Approximate values: calculated results with some random noise added.

Within approximate DFT (r2SCAN), the work of separation with slabs frozen at the interface geometry for a film of largely disordered LaRe on a-ZrO2, interfacial oxygen 7 nm⁻² (remark: a learned potential made the glass) comes to about 4.0 J/m^2.
This section concerns Ba on Hf's site next to C on O's site in monoclinic HfO2 (P21/c) (remark: the host may rearrange around Ba_Hf–C_O(+4); Ba_Hf–C_O(+4) may not be converged), whose metastable (4+/3+) level's depth below the conduction band minimum in approximate hybrid DFT (HSE06) is about 3.1 eV.
The approximate PBE0 functional places the (2+/0) level relative to the valence band maximum for the Sn-F pair (SnGa–FO) in beta-Ga2O3 at 4.3 eV.
The approximate DFT (r2SCAN) functional places the upper bound to the energy barrier for migration in three dimensions for migration of the H interstitial in wurtzite BeO (singly negative) at about 1.58 eV.
Note on the H-Ba pair (H_i–Ba_Hf) in baddeleyite-type HfO2: (−/3−) level relative to the valence band maximum with approximate PBE0 is 4.8 eV.
For the ΔE_m ([0 0 1] direction) for Mn migration by the interstitial mechanism in SnO2 (P42/mnm, rutile, charge +3, unpaired electrons: 4), the approximate hybrid DFT (HSE06) value is about 0.33 eV.
In approximate DFT (r2SCAN), the strongest segregation energy associated with a solid solution of vanadium in silver at a temperature of 600 K is -0.10 eV.
Within approximate hybrid DFT (HSE06), the metastable (2+/+) level's depth below the conduction band minimum for the N-P pair (N_i–P_N) in wurtzite GaN (P63mc) comes to 1.67 eV.
The E_bind (neutral pair from neutral constituents, > 0 is attractive) obtained with approximate hybrid DFT (HSE06) for the H-S pair (H_i–S_C) in diamond (C) is 3.2 eV.
We report the approximate DFT (r2SCAN) (+/0) level relative to the valence band maximum for the O-C pair (OC–CSi) in 4H-SiC as about 2.11 eV.
Evaluating the (+/0) level relative to the valence band maximum for F vacancy in CaF2 (Fm-3m) with approximate hybrid DFT (HSE06) gives about 7.17 eV.
The approximate r2SCAN+rVV10 with HSE06 band edges prediction for the Schottky barrier height for holes of a cubic Laves phase MgCu2(110) contact to chalcopyrite AgAlTe2(101) (remark: this method failed a lab check: a barrier's change between two metals on one substrate) is about 1.09 eV.
